Properties predicted by machine learning for real and hypothetical materials.

Compound; Space group; Case; Functional; Result
Ca4Sb2O(001) [I4/mmm]/tungsten disulfide (0001) [P63/mmc] heterostructure, lattice match 2; -; -; ML-r2SCAN+rVV10 with HSE06 band edges; valence offset (film less substrate) 1.1 eV
monoclinic SnGe2O6; C2/c, monoclinic; (11-1)-oriented surface, from the bulk band edges; ML-DFT-r2SCAN; ionization potential 8.9 eV